Estimated by a model fitted to DFT

estimated r2SCAN+rVV10 predicts that cubic TaIr3(110)/trigonal TiTe2(0001) has a work of separation of 2 J/m².
estimated r2SCAN+rVV10 gives trigonal Ta2C(0001)/orthorhombic LaRh(010) a work of separation of 2.9 J/m².
estimated r2SCAN+rVV10 gives hexagonal TaB2(10-12)/orthorhombic Cs2P3(111) (remark: this method failed a lab check: work of separation) a work of separation of 1.5 J/m².
estimated r2SCAN+rVV10 gives rhombohedral MnTiO3(0001)/tetragonal CdZnTe2(100) [zincblende (110)] a work of separation of 0.6 J/m².
estimated r2SCAN+rVV10 predicts that tetragonal Fe2B(211)/tetragonal RuO2(110) has a work of separation of 2.5 J/m².
estimated r2SCAN+rVV10 predicts that orthorhombic YFeO3(110)/orthorhombic Sr2Si(100) has a work of separation of 2.3 J/m².
estimated r2SCAN+rVV10 predicts that orthorhombic CuSe2(010)/trigonal MgAl2C2(0001) (remark: this method failed a lab check: work of separation) has a work of separation of 0.9 J/m².
estimated r2SCAN+rVV10 predicts that Li(110)/ζ-Fe2N-structured W2C(101) (remark: this method has passed no lab check, and failed one on pairs that react) has a work of separation of 2.6 J/m².
estimated r2SCAN+rVV10 predicts that cubic BeS(110)/rhombohedral LiCoO2(0001) has a work of separation of 0.5 J/m².
estimated r2SCAN+rVV10 gives orthorhombic SrNbO3(010)/monoclinic CuAl(001) a work of separation of 2.3 J/m².
estimated r2SCAN+rVV10 gives cubic Al(110)/tetragonal NdOBr(001) (remark: this method failed a lab check: work of separation) a work of separation of 0.3 J/m².
estimated r2SCAN+rVV10 gives hexagonal Zr5Si3(10-10)/cubic BaMoO3(110) a work of separation of 2.7 J/m².
estimated r2SCAN+rVV10 predicts that cubic ScRh3(110)/cubic TlBr(110) (remark: this method failed a lab check: work of separation) has a work of separation of 1.7 J/m².
estimated r2SCAN+rVV10 gives cubic Ti3InN(100)/monoclinic HfTe3(001) a work of separation of 1.9 J/m².
estimated r2SCAN+rVV10 gives C2/m TaSb2(001) on I4/mcm Mo5Ge3(101) a work of separation of 3.6 J/m².
estimated r2SCAN+rVV10 gives Pt(111)/rock salt-structured KCl(001) (remark: this method failed a lab check: a work of adhesion's change between two substrates) a work of separation of 0.5 J/m².
estimated r2SCAN+rVV10 gives cubic ZrRu(110)/orthorhombic SrSnO3(001) (remark: this method failed a lab check: work of separation) a work of separation of 3.6 J/m².
estimated r2SCAN+rVV10 gives Rh(111)/α-MoB-structured MoB(110) (remark: this method has passed no lab check, and failed one on pairs that react) a work of separation of 4.6 J/m².
estimated r2SCAN+rVV10 gives V(110)/Ca-terminated orthorhombic perovskite-structured CaTiO3(010) (remark: this method failed a lab check: a work of adhesion's change between two substrates) a work of separation of 1.7 J/m².
estimated r2SCAN+rVV10 gives R3m BaTiO3(11-20) on Pm-3m PbTiO3(100) a work of separation of 1.6 J/m².
estimated r2SCAN+rVV10 gives cubic LaMg2(110)/rhombohedral Ca2PI(10-14) (remark: this method failed a lab check: work of separation) a work of separation of 0.8 J/m².
estimated r2SCAN+rVV10 predicts that hexagonal Ti3Se4(11-20)/rhombohedral RbHoO2(0001) (remark: this method failed a lab check: work of separation) has a work of separation of 0.5 J/m².
estimated r2SCAN+rVV10 predicts that cubic TaN(100)/tetragonal CaHI(001) (remark: this method failed a lab check: work of separation) has a work of separation of 0.4 J/m².
estimated r2SCAN+rVV10 gives I41/amd Mo2N(001) on Pnnm InS(100) (remark: this method failed a lab check: work of separation) a work of separation of 1.4 J/m².
estimated r2SCAN+rVV10 predicts that cubic AlAs(110)/cubic PbTiO3(100) has a work of separation of 1.2 J/m².
estimated r2SCAN+rVV10 gives Pnma SrHfO3(010) on Fm-3m CsF(100) a work of separation of 1.6 J/m².
estimated r2SCAN+rVV10 gives Fm-3m HfN(100) on Cmcm Zr3AlN(010) a work of separation of 2.7 J/m².
estimated r2SCAN+rVV10 predicts that rhombohedral Bi(0001)/rhombohedral KLaS2(10-11) (remark: this method failed a lab check: work of separation) has a work of separation of 0.3 J/m².
estimated r2SCAN+rVV10 gives cubic Co(100)/orthorhombic BaPd(010) a work of separation of 1.6 J/m².
estimated r2SCAN+rVV10 gives P-4m2 AlInAs2(100) [zincblende (110)] on I4/mmm SrO2(001) a work of separation of 1.4 J/m².
estimated r2SCAN+rVV10 predicts that Zn(0001) on NbC(110) (rock salt structure) (remark: this method has passed no lab check, and failed one on pairs that react) has a work of separation of 2.6 J/m².
estimated r2SCAN+rVV10 gives tetragonal In(001)/cubic HoS(100) a work of separation of 1.1 J/m².